# Machine-learning estimates for real and hypothetical materials (not simulated directly)

We ran ML-DFT (r2SCAN) on the zirconium scandium oxide Zr$_{2}$Sc$_{2}$O$_{7}$ [C2/c] and found that its shear modulus is 45 GPa. We ran ML-hybrid DFT (HSE06) on Al on Ti's site in BaMg3TiN4 [Cm] (remark: further charges may be stable) and found that its transition level above valence band (+1/0) is 0.2 eV. We ran ML-DFT (r2SCAN) on amorphous Cr–Co–Hf–B (62 at.% Cr, 11 at.% Co, 5 at.% Hf and 22 at.% B) (remark: a learned potential made the glass) and found that its density is 7.4 g/cm³. When the junction between Al$_{0.8125}$In$_{0.1875}$Sb and Ga$_{0.0625}$In$_{0.9375}$As on a (001) GaSb substrate is calculated with ML-HSE06 + spin-orbit coupling (remark: this method failed a lab check), the electron barrier from the first layer into the second is -1.4 eV. When C$_{18}$H$_{32}$N$_{4}$O$_{4}$ [R3] is calculated with ML-r2SCAN+rVV10, the estimated band gap is 5.2 eV. When Pd(111)/monolayer MoTe$_{2}$ is calculated with ML-r2SCAN+rVV10, the unrelaxed work of separation is 1.6 J/m². When the Mg$_{5}$Ga$_{2}$/BAs(110) interface is calculated with ML-r2SCAN with HSE06 band edges (remark: this method failed a lab check), the electron barrier is 1.5 eV. We ran ML-r2SCAN+rVV10 on BeSc$_{2}$La$_{2}$TeSe$_{6}$ [R-3m] and found that its bulk modulus is 44 GPa. When a neutral F vacancy defect (Vac$_{F}$) in barium zinc fluoride Ba$_{2}$Zn$_{2}$F$_{9}$ [Pnma] (F-rich conditions) is calculated with ML-DFT (r2SCAN), the formation energy is 0.8 eV. We ran ML-hybrid DFT (HSE06) on the sodium thorium selenide Na$_{4}$ThSe$_{4}$ [C2/m] and found that its estimated band gap is 3.1 eV. When Ti$_{2}$ZrSc$_{2}$KSe$_{6}$ [P-3m1] is calculated with ML-DFT (r2SCAN), the formation energy is -1.6 eV/atom. We ran ML-DFT (r2SCAN) on intermetallic LiMn$_{2}$Zn$_{8}$Co$_{5}$ [Pnma] and found that its bulk modulus is 114 GPa.